Machine-learning estimates, not calculations

| Crystal | System | Theory | Binding energy, neutral complex from neutral partners [eV] |
|---|---|---|---|
| monoclinic HfO2 | Ti on Hf's site next to interstitial H | ML-estimated HSE06 | 2.28 |